Approximate values from a learned model for materials that may not exist

| crystal | symmetry | system | functional | remark | result |
|---|---|---|---|---|---|
| Pt (111) covered by TaN (101̄0) [P6̄2m] | - | - | ML-r²SCAN+rVV10 | this method failed a lab check | work of separation 4.45 J/m2 |
| Si (100)–Hf₅Si₃ interface, with Ir segregated at the interface | - | - | ML-r²SCAN with HSE06 band edges | this method failed a lab check | n-type barrier height 0.39 eV |
| rhombohedral ordered RbNa₁.₅Li₁.₅MoO₅ | R3c | - | ML-r2SCAN meta-GGA | - | average electron effective mass 10.4 m0 |
| monoclinic Cd₃(BiO₃)₂ (101̄) | P2₁/c | from the bulk band edges | ML-HSE06 hybrid DFT | - | IP 6.00 eV |
| CoSi₂ (111) covered by hexagonal NbN (101̄0) | - | - | ML-r²SCAN+rVV10 | this method failed a lab check | work of separation 2.01 J/m2 |
| amorphous Si46Hf45Al9 oxynitride with 46% N | - | - | ML-r2SCAN meta-GGA | a learned potential made the glass | static relative permittivity 13.4 |
| orthorhombic ThAuCu₂ (132) | Cmcm | - | ML-r2SCAN meta-GGA | - | work function 3.61 eV |
| orthorhombic Si₅H₆O₂N₂ | Ibam | - | ML-r²SCAN+rVV10 | - | shear modulus μ 11.1 GPa |
| monoclinic CsHSeO₄ (cesium hydroselenate) | P2₁/c | (101̄) face | ML-r2SCAN meta-GGA | - | IP 7.28 eV |
| amorphous As32Ge68 | - | - | ML-r²SCAN+rVV10 | a learned potential made the glass | elastic modulus 60 GPa |
| KNpO2(CO3) | P63/mmc | - | ML-r2SCAN meta-GGA | - | estimated bandgap energy 1.73 eV |
| Pt (111) bonded to orthorhombic perovskite-type YAlO₃ (100) | - | - | ML-r²SCAN+rVV10 with HSE06 band edges | - | n-type barrier height 4.06 eV |
| cubic TiAuIn | F4̄3m | - | ML-r2SCAN meta-GGA | - | ion-clamped dielectric constant (r²SCAN) 24.6 |
| amorphous SiZrBBiON (21.8 at.% Si, 7.7 at.% Zr, 7.3 at.% B, 6 at.% Bi, 14.3 at.% O and 43 at.% N) | - | - | ML-r²SCAN+rVV10 | a learned potential made the glass | formation energy relative to the pure elements -1.46 eV per atom |
| monoclinic CaPb₂ | C2/m | - | ML-r2SCAN meta-GGA | - | shear modulus μ 13.5 GPa |
| Fm-3m Al(100) on Fd-3m CoCr2O4(100) | - | - | ML-r²SCAN+rVV10 | this method failed a lab check | work of separation 2.53 J/m2 |
| amorphous Al70Zn22P8 oxide | - | - | ML-r2SCAN meta-GGA | a learned potential made the glass | static relative permittivity 8.6 |
| tetragonal CsRbLi₂HfS₄ | P4₂/mcm | - | ML-r2SCAN meta-GGA | - | B0 24.7 GPa |
| cubic SnGd₂O₄ (100) | Fd3̄m | - | ML-r2SCAN meta-GGA | - | IP 4.13 eV |
| Y3EuO | Pm-3m | (100) surface | ML-r2SCAN meta-GGA | - | work function 2.82 eV |
| Ca (111) bonded to SiO₂ (0001) (quartz type) | - | - | ML-r²SCAN+rVV10 | this method failed a lab check | work of separation 0.19 J/m2 |
| tetragonal NaK₃SiO₄ | I4₁/a | interstitial O (Oᵢ), at the chemical potential limit most favorable to the defect | ML-r²SCAN with HSE06 band edges | further charges may be stable | formation energy for EF in the middle of the band gap 1.67 eV |
| tetragonal Mg₂AgZn | P4/mmm | - | ML-r2SCAN meta-GGA | - | E_f -0.14 eV per atom |
| Na₂S (110)/AlInAs₂ (112) [zincblende (110)] heterojunction | - | - | ML-r²SCAN+rVV10 with HSE06 band edges | - | valence-band edge of the film above that of the substrate -2.22 eV |
| O-terminated diamond (110)–Lu interface | - | - | ML-r2SCAN meta-GGA | - | interfacial energy σ -5.54 J/m2 |
| amorphous Al69Sn28Fe3 oxide | - | - | ML-r²SCAN+rVV10 | a learned potential made the glass | gravimetric density 4.49 g/cm^3 |
| FePd (100)/Ca₃Ti₂O₇ (100) | - | - | ML-r²SCAN+rVV10 with HSE06 band edges | this method failed a lab check | n-type barrier height 0.38 eV |
| SiGe–amorphous Sc₀.₈Ti₀.₂O₁.₁₆N₀.₂₉ interface | - | - | ML-r²SCAN with hybrid band edges | a learned potential made the glass; this method failed a lab check | conduction-band edge of the insulator above that of the semiconductor 1.26 eV |
| PaSc | P4/mmm | (110) surface | ML-r2SCAN meta-GGA | - | specific surface energy 1.41 J/m2 |
| monoclinic NaAl₇ON₇H | C2/m | - | ML-HSE06 hybrid DFT | - | high-frequency dielectric constant ε∞ 3.65 |
| Ba4YUCu4S10 | R-3 | - | ML-r2SCAN meta-GGA | without LO-TO splitting | highest optical phonon frequency at Γ 343 cm⁻¹ |
| trigonal Ni₂Al₂Ge₂O₉ | P3̄c1 | - | ML-r²SCAN+U+rVV10 | - | shear modulus μ 126 GPa |